Machine-learning estimates, not calculations

compound & space group & system & functional & result \\
\hline
wurtzite GaN & P63mc & F on N's site next to W on Ga's site & ML-HSE06 & binding energy of the complex for n-type limit, EF = Ec (positive = bound) 1.1 eV \\
In2O3 & Ia-3 & Ti hopping between interstitial positions, bixbyite, q=+2 & ML-r2SCAN & migration barrier 1.58 eV \\